Machine-learning estimates, not calculations

With ML-HSE06, we obtain for the nearest-neighbour configuration of the Ag_Al substitutional defect and a single Lu atom replacing Al in alpha-Al2O3 (remark: shallow levels aren't counted) a thermodynamic 0/-1 level above the valence band of 1.39 eV.

Calculations on a nearest-neighbor pair of Cl at an O site and As on the O site in rutile GeO2 in P42/mnm with surrogate HSE06 (remark: shallow levels aren't counted) yield a ε(+6/+4) referenced to the valence band edge of 0.53 eV.

Calculations on Sc on Hf's site next to Ta on Hf's site in monoclinic HfO2 with ML-predicted HSE06 (remark: shallow levels aren't counted) yield a ε(0/-1) − E_V of 4.79 eV.

Calculations on a missing Mo atom beside a N_S substitution in bulk 2H-MoS2 with surrogate HSE06 (remark: shallow levels aren't counted) yield a ε(0/-1) referenced to the valence band edge of 0.16 eV.

Calculations on one C atom in place of a host N atom with the Se-on-N substitution as its nearest neighbour in Si2N2O in Cmc21 with surrogate HSE06 (remark: shallow levels aren't counted) yield a +1/0 thermodynamic level (from VBM) of 1.86 eV.

Calculations on interstitial Mn next to interstitial Na in zinc-blende BAs with surrogate HSE06 (remark: shallow levels aren't counted) yield a +2/+1 level, VBM-referenced of 0.75 eV.

Calculations on the Bi_Si-Li_Si pair in silicon with surrogate HSE06 (remark: shallow levels aren't counted) yield a transition level above valence band (+1/0) of 0.09 eV.

With ML-HSE06, we obtain for Zn occupying one Al site as a nearest neighbour of the Na-on-Al substitution in wurtzite AlN (remark: shallow levels aren't counted) a ε(0/-1) − E_V of 1.03 eV.